# Values estimated by a neural network for real and hypothetical materials (not simulated directly)

With ML-r²SCAN+rVV10, we obtain for TiPTe<sub>4</sub> (space group R3m) a compression modulus of 28.6 GPa.